FrCsMn2F6 (P63/mmc) by ML-r2SCAN+U shifted to the HSE06 gap → direct absorption onset at α = 1 μm⁻¹ 6.20 eV
La3MoS6 (P2_1/c, #14), temp. 300 K by ML-r2SCAN+rVV10 → ρc_v 1.61 MJ/(m³ K)
Bi6O8Se (R-3, #148) by ML-r²SCAN → electron density-of-states effective mass 0.89 m_e
Bi2CuCdS4Cl2 (C2/m, #12) by ML-HSE → estimated band gap with SOC 1.36 eV
V(SCN)F (Pnma, #62) by ML-r2SCAN and r2SCAN+rVV10 → electronic dipole polarizability 9.5 Å³ per formula unit
RuPSe (P2_1/c, #14), substitutional N on the Se site, growth conditions most conducive to defect formation by ML-r2SCAN with HSE06 band edges (remark: further charges may be stable) → energy of formation for net charge 0 with the electron chemical potential at the VBM 3.49 eV
Mo3B2(201)/aluminum nitride (10-10) interface by ML-r2SCAN+rVV10 with HSE06 band edges (remark: this method failed a lab check) → EF − Ev at the interface 2.99 eV
K2GeO2S (100) surface (Cmcm, #63), from the bulk band edges by ML-HSE → EA 0.48 eV